{"formula": "ZnNi6H4O10", "sg": "P-3m1", "xc": "ML-r2SCAN+U", "elastic shear modulus [GPa]": 56}
{"formula": "TiTa4S10", "sg": "P-1", "xc": "ML-r2SCAN meta-GGA", "ΔEf [eV/atom]": -1.2}
{"formula": "Ga(010) coating on CaF2(110) (fluorite structure)", "xc": "ML-r2SCAN+rVV10", "remark": "this method failed a lab check", "work of separation [J/m^2]": 0.4}
{"formula": "Pb(XeF2)3(AsF6)2", "sg": "C2/m", "xc": "ML-r2SCAN+rVV10", "predicted band gap [eV]": 3.3}
{"formula": "N14H12Bi6", "sg": "P422", "xc": "ML-r2SCAN+rVV10", "electron effective mass [m₀]": 0.5}
{"formula": "Fm-3m Ag(100) on P63/mmc Ti2AlC(0001), fit 2", "xc": "ML-r2SCAN+rVV10", "remark": "this method failed a lab check", "work of separation [J/m^2]": 3.4}
{"formula": "Ba4O3Se", "sg": "I-42m", "case": "neutral O vacancy (VO), O-rich", "xc": "ML-r2SCAN meta-GGA", "E_form [eV]": 5.7}
{"formula": "Ta4Nb3WGe16", "sg": "P222", "case": "(311) surface", "xc": "an ML model of the study of adsorption in HSE06 (starting from r2SCAN's structures)", "energy of adsorption of CO from the Heyd–Scuseria–Ernzerhof (HSE06) functional [eV]": -1.7}
{"formula": "stack of two TaNi2TeSe monolayers", "xc": "ML-r2SCAN+rVV10", "remark": "this method failed a lab check", "work of separation [J/m^2]": 0.37}
{"formula": "amorphous Nb0.9Ga0.1O2.4/monolayer WSe2 gate stack", "xc": "ML-r2SCAN with hybrid band edges", "remark": "a learned potential made the glass; this method failed a lab check", "CBO (barrier for electrons) [eV]": -0.4}
{"formula": "Au3SnTe3(0001) surface", "sg": "R-3", "xc": "ML-r2SCAN meta-GGA", "workfunction [eV]": 4.7}
{"formula": "Ni3Ti5GeO15", "sg": "P-1", "xc": "ML-r2SCAN+U", "predicted band gap [eV]": 2.8}
{"formula": "amorphous B0.6P0.4Se1.5/GaN gate stack", "xc": "ML-r2SCAN with hybrid band edges", "remark": "a learned potential made the glass; this method failed a lab check", "CBO (barrier for electrons) [eV]": 1.8}
{"formula": "CuPtSbS3", "sg": "P212121", "case": "S and Pt on each other's sites, charge: 0", "xc": "ML-r2SCAN+rVV10", "antisite pair formation energy (nearby sites) [eV]": 2.9}
{"formula": "a-Si0.63La0.37O1.275N0.36", "xc": "an ML model of a learned potential", "volumetric mass density [g/cc]": 4.2}
{"formula": "XeF4(10-2) on NiSi3P4(102)", "xc": "ML-r2SCAN+rVV10", "remark": "this method failed a lab check", "work of separation [J/m^2]": 4.0}
{"formula": "film of K3OI(100) on ferroelectric orthorhombic HfO2(110), coincidence cell 2", "xc": "ML-r2SCAN+rVV10 with HSE06 band edges", "valence band offset ΔEv (positive if lower in HfO2) [eV]": 1.2}
{"formula": "AlAs/InxGa1−xP (x = 0.5625) heterojunction grown on GaAs(001)", "xc": "ML-HSE06 with spin–orbit coupling", "remark": "this method failed a lab check", "conduction band offset ΔEc (positive if lower in AlAs) [eV]": 0.0}
{"formula": "SiMn3S6", "sg": "Pmma", "xc": "ML-r2SCAN meta-GGA", "remark": "without LO-TO splitting", "ω_max(Γ) [1/cm]": 490}
{"formula": "C17H17N3OS", "sg": "P-1", "xc": "ML-r2SCAN+rVV10, averaged at 300 K", "direction-averaged hole mass [m₀]": 10}
{"formula": "Al0.375Ga0.625As0.5Sb0.5/Cd0.875Mg0.125S0.8125Te0.1875 heterojunction grown on In0.6875Al0.3125As(110)", "xc": "ML-HSE06 with spin–orbit coupling", "remark": "this method failed a lab check", "valence band offset ΔEv (positive if lower in Cd0.875Mg0.125S0.8125Te0.1875) [eV]": 1.2}
{"formula": "Os(0001) coating on SrSnO3(001) (orthorhombic perovskite structure)", "xc": "ML-r2SCAN+rVV10 with HSE06 band edges", "Schottky barrier to the conduction band [eV]": 0.4}
{"formula": "a-Ga55Al25Te20", "xc": "ML-r2SCAN meta-GGA", "remark": "a learned potential made the glass", "zero-frequency dielectric constant": 19}
{"formula": "Ba2OBrF", "sg": "P3m1", "case": "(Br_Ba + Ba_Br) defect complex, charge: 0", "xc": "ML-r2SCAN meta-GGA", "antisite pair formation energy (nearby sites) [eV]": 5.6}
{"formula": "P63mc AlN(11-20) on P42/mnm CrO2(110)", "xc": "ML-r2SCAN+rVV10", "remark": "this method failed a lab check", "work of separation [J/m^2]": 2.0}
{"formula": "V6Ga6B11(110) surface", "sg": "P4/nmm", "xc": "ML-DFT (PBEsol)", "workfunction [eV]": 4.6}
{"formula": "InxGa1−xP (x = 0.4375)/AlxGa1−xAs (x = 0.75) heterojunction grown on In0.25Ga0.75As(001)", "xc": "ML-HSE06 with spin–orbit coupling", "remark": "this method failed a lab check", "conduction band offset ΔEc (positive if lower in In0.4375Ga0.5625P) [eV]": 0.1}
{"formula": "potassium trichlorocuprate(II) (KCuCl3)", "sg": "Cmcm", "case": "K diffusion via vacancies, ion charge: 2, path: the easiest", "xc": "ML-HSE06 on a learned potential's paths", "Em [eV]": 0.5}
{"formula": "TmNb3C4(100) surface", "sg": "Cmmm", "xc": "an ML model of the study of adsorption in HSE06+D4 (starting from r2SCAN's structures)", "HSE06+D4 adsorption energy of fluorine [eV]": -1.2}
{"formula": "CaFe", "sg": "Pm-3m", "xc": "ML-DFT (PBEsol)", "resistivity ρ at 300 K [micro-ohm cm]": 30}
{"formula": "Au", "sg": "Fm-3m", "case": "dilute Ga solute", "xc": "ML-r2SCAN meta-GGA", "heat of solution with respect to the pure elemental solute [eV]": -0.2}
{"formula": "HfTiAs6WO16", "sg": "P-421m", "xc": "ML-r2SCAN meta-GGA", "hole effective mass [m₀]": 4}